Estimates, from a fitted model

Columns: ML-estimated melting point [K]; ML-estimated indentation hardness [GPa]
Cl$_{9}$Cs$_{3}$EuLa is 1022, 1.1
LaAgO2 is 1956, 3.8